Estimated by a model fitted to DFT

We ran ML-predicted HSE06 on the O_i defect immediately neighbouring substitutional La on the Hf site in m-HfO2 (remark: shallow levels aren't counted) and found that its -1/-3 level relative to the VBM is 2.69 eV.

We ran surrogate HSE06 on the nearest-neighbour configuration of Co occupying one Si site and Sn occupying one Si site in 4H-SiC (remark: shallow levels aren't counted) and found that its transition level above valence band (0/-1) is 1.27 eV.

We ran surrogate r2SCAN on Br_O bound to a nearest-neighbour O vacancy, q = +1 in α-Al2O3 and found that its long-range migration barrier is 4.72 eV.

When the Na_Al-S_N complex in wurtzite AlN is calculated with ML-estimated HSE06 (remark: shallow levels aren't counted), the transition level above valence band (+2/+1) is 0.22 eV.

When a single In atom replacing Ga and Na substituting for Ga side by side in wurtzite GaN is calculated with estimated HSE06 (remark: shallow levels aren't counted), the energy of the -1/-2 transition above the valence band top is 1.14 eV.

We ran estimated HSE06 on the nearest-neighbour pair of Y on the In sublattice and the N_O substitutional defect in bixbyite In2O3 (Ia-3) (remark: shallow levels aren't counted) and found that its transition level above valence band (+4/+3) is 0.91 eV.

When the 1NN complex of a single H interstitial with Be substituting for Si in alpha-quartz SiO2 (P3221) is calculated with estimated HSE06, the binding energy (positive if they attract) (Fermi level at mid-gap) is 3.97 eV.

We ran ML-HSE06 on the Y_Si-V_O pair in zircon-type HfSiO4 and found that its binding energy (positive if they attract) (Y_Si(0) + v_O(+2) → Y_Si–v_O(+2)) is 2.32 eV.

When C substituting for La next to one P atom in place of a host O atom in hexagonal La2O3 is calculated with estimated HSE06, the stabilization energy of the pair in C_La(-3) + P_O(-1) → C_La–P_O(-4) is 1.77 eV.

We ran ML-HSE06 on B on N's site next to Ba on B's site in hexagonal BN (remark: shallow levels aren't counted) and found that its position of the -1/-2 level above the VBM is 4.94 eV.

We ran ML-HSE06 on a vacant S site with a single Mg atom replacing W as its nearest neighbour in 2H-WS2 (P63/mmc) (remark: shallow levels aren't counted) and found that its -2/-3 level, VBM-referenced is 1.02 eV.